Estimates for ideal, clean interfaces

According to ML-predicted r2SCAN+rVV10, Pm-3m VRh3(110) on P-3m1 CaMg2N2(0001) (remark: this method failed a lab check: work of separation) has a work per unit area to separate the interface into two free surfaces of 2.36 J/m2.
According to ML-predicted r2SCAN+rVV10, P63/mmc Ta2AlC(0001) on P-421c Pd4Se(001) has a work per unit area to separate the interface into two free surfaces of 5.27 J/m2.
According to ML-predicted r2SCAN+rVV10, a ZrN(100) (Fm-3m)/WP2(010) (Cmc21) junction has a work per unit area to separate the interface into two free surfaces of 1.91 J/m2.
At the ML-predicted r2SCAN+rVV10 level, a Ni(110) (Fm-3m)/CaF2(111) (Fm-3m) junction (remark: this method failed a lab check: work of separation) shows a work per unit area to separate the interface into two free surfaces of 0.84 J/m2.
At the ML-predicted r2SCAN+rVV10 level, a TiAl3(112) (I4/mmm)/BiGaO3(010) (Pcca) junction (remark: this method failed a lab check: work of separation) shows a work per unit area to separate the interface into two free surfaces of 0.64 J/m2.
At the ML-predicted r2SCAN+rVV10 level, Fm-3m LaSe(100) on Fm-3m Pd(100) shows a work per unit area to separate the interface into two free surfaces of 3.05 J/m2.
According to ML-predicted r2SCAN+rVV10, a HfO2(001) (P42/nmc)/Ar(100) (Fm-3m) junction has a work per unit area to separate the interface into two free surfaces of 0.21 J/m2.
At the ML-predicted r2SCAN+rVV10 level, Pmmn TaNi3(001) on F-43m GaP(110) (remark: this method failed a lab check: work of separation) shows a work per unit area to separate the interface into two free surfaces of 2.65 J/m2.
At the ML-predicted r2SCAN+rVV10 level, a LaScO3(111) (Pnma)/LaLuO3(100) (Pnma) junction shows a work per unit area to separate the interface into two free surfaces of 1.4 J/m2.
At the ML-predicted r2SCAN+rVV10 level, a C(110) (Fd-3m)/YScO3(100) (Pnma) junction shows a work per unit area to separate the interface into two free surfaces of 1.34 J/m2.
According to ML-predicted r2SCAN+rVV10, R-3m PdCoO2(0001) on Imm2 Cu2GeTe3(010) has a work per unit area to separate the interface into two free surfaces of 2.49 J/m2.
At the ML-predicted r2SCAN+rVV10 level, a Sr2Nb5O9(001) (P4/mmm)/CoGe2(110) (Cmce) junction shows a work per unit area to separate the interface into two free surfaces of 1.81 J/m2.
At the ML-predicted r2SCAN+rVV10 level, P63/mmc Sm(0001) on I4/mcm CoSn2(100) shows a work per unit area to separate the interface into two free surfaces of 2.47 J/m2.
At the ML-predicted r2SCAN+rVV10 level, a CaWO4(001) (I41/a)/WO3(001) (P4/nmm) junction shows a work per unit area to separate the interface into two free surfaces of 0.56 J/m2.
According to ML-predicted r2SCAN+rVV10, Fm-3m BaTe(100) on P-421m BaS3(001) has a work per unit area to separate the interface into two free surfaces of 0.36 J/m2.
At the ML-predicted r2SCAN+rVV10 level, Fm-3m Ni(111) on F-43m AlP(111)A (remark: this method failed a lab check: work of separation) shows a work per unit area to separate the interface into two free surfaces of 2.93 J/m2.
At the ML-predicted r2SCAN+rVV10 level, Nb(110)/TaN-terminated tungsten carbide-structured TaN(10−11) (remark: this method has passed no lab check, and failed one on pairs that react) shows a reversible work per unit area to separate the interface into two free surfaces of 4.58 J/m2.
According to ML-predicted r2SCAN+rVV10, TiN(001)/SnO2(100) (remark: this method failed a lab check: a work of adhesion's change between two substrates) has a reversible work per unit area to separate the interface into two free surfaces of 1.76 J/m2.
According to ML-predicted r2SCAN+rVV10, P-3m1 SnSe2(0001) on I-42d CuAlSe2(101) has a work per unit area to separate the interface into two free surfaces of 0.19 J/m2.
At the ML-predicted r2SCAN+rVV10 level, F-43m BeSe(110) on I-43d Bi4Si3O12(110) shows a work per unit area to separate the interface into two free surfaces of 0.87 J/m2.
At the ML-predicted r2SCAN+rVV10 level, Pm-3m FeCo(110) on I-42d CuGaSe2(101) (remark: this method failed a lab check: work of separation) shows a work per unit area to separate the interface into two free surfaces of 1.92 J/m2.
At the ML-predicted r2SCAN+rVV10 level, a TmN(100) (Fm-3m)/La2O2Se(01-11) (P-3m1) junction shows a work per unit area to separate the interface into two free surfaces of 0.81 J/m2.
At the ML-predicted r2SCAN+rVV10 level, a PdSb2(110) (Pa-3)/Rh(111) (Fm-3m) junction shows a work per unit area to separate the interface into two free surfaces of 2.92 J/m2.
At the ML-predicted r2SCAN+rVV10 level, a Ta(110) (Im-3m)/BaNb4O6(100) (P4/mmm) junction shows a work per unit area to separate the interface into two free surfaces of 3.55 J/m2.
At the ML-predicted r2SCAN+rVV10 level, a PrHg(111) (Pm-3m)/IrSi(101) (Pnma) junction shows a work per unit area to separate the interface into two free surfaces of 2.76 J/m2.
According to ML-predicted r2SCAN+rVV10, a TaB(010) (Cmcm)/AuSn(10-10) (P63/mmc) junction has a work per unit area to separate the interface into two free surfaces of 3.25 J/m2.
According to ML-predicted r2SCAN+rVV10, Pmmn RuB2(001) on Fd-3m Si(110) (remark: this method failed a lab check: work of separation) has a work per unit area to separate the interface into two free surfaces of 3.23 J/m2.
At the ML-predicted r2SCAN+rVV10 level, a K2Te(110) (Fm-3m)/Cu2CdSnS4(001) (I-42m) junction shows a work per unit area to separate the interface into two free surfaces of 0.61 J/m2.
At the ML-predicted r2SCAN+rVV10 level, a MgAu(100) (Pm-3m)/TaN(11-20) (P-6m2) junction shows a work per unit area to separate the interface into two free surfaces of 2.5 J/m2.
According to ML-predicted r2SCAN+rVV10, a NdTe(100) (Fm-3m)/TiRe(100) (Pm-3m) junction has a work per unit area to separate the interface into two free surfaces of 2.82 J/m2.
According to ML-predicted r2SCAN+rVV10, a Ca3BN3(110) (P4/mmm)/NdBO3(100) (Pnma) junction has a work per unit area to separate the interface into two free surfaces of 1.42 J/m2.
According to ML-predicted r2SCAN+rVV10, a PtSi(100) (Pnma)/TbAs(100) (Fm-3m) junction has a work per unit area to separate the interface into two free surfaces of 1.68 J/m2.